Surrogate-model predictions for materials that may not exist:

Calculations on NiCu$_3$Mg$_2$Te$_6$O$_{24}$ (I4/m, #87) with ML-DFT-r2SCAN yield a distance to the next conduction band of its spin of 0.4 eV.

With ML-r2SCAN+rVV10, we obtain for C$_{14}$H$_{20}$CoN$_{18}$S$_2$ (P$\bar{1}$, #2) a distance to the next conduction band of its spin of 0.8 eV.

Calculations on CoAgKF$_4$ (I$\bar{4}$, #82) with ML-r2SCAN+U+rVV10 yield a distance to the next conduction band of its spin of 2.0 eV.

With ML-r2SCAN+U, we obtain for YCrSO6 (P-31c) a distance to the next conduction band of its spin of 0.0 eV.

Calculations on BiMnO$_2$At (P2$_1$, #4) with ML-r2SCAN+rVV10 yield a distance to the next conduction band of its spin of 0.2 eV.

With ML-r2SCAN+U, we obtain for CrGdSeO$_6$ (P$\bar{3}$1c, #163) a distance to the next conduction band of its spin of 0.0 eV.

With ML-r2SCAN+U, we obtain for MgMnO(PO4) (Cc) a distance to the next conduction band of its spin of 0.8 eV.

Calculations on ReLi$_2$Br$_6$ (C2/m, #12) with ML-r2SCAN+U yield a distance to the next conduction band of its spin of 0.0 eV.

Calculations on PdCo$_2$K$_2$S$_4$ (Fmmm, #69) with ML-r2SCAN+rVV10 yield a distance to the next conduction band of its spin of 0.1 eV.

With ML-r2SCAN+U+rVV10, we obtain for CrTlCl$_6$ (C2, #5) a distance to the next conduction band of its spin of 0.2 eV.

With ML-DFT-r2SCAN, we obtain for LiGaCr4S8 (Pc) a distance to the next conduction band of its spin of 0.1 eV.

With ML-DFT-r2SCAN, we obtain for Cd11Os4O24 (I41/a) a distance to the next conduction band of its spin of 0.0 eV.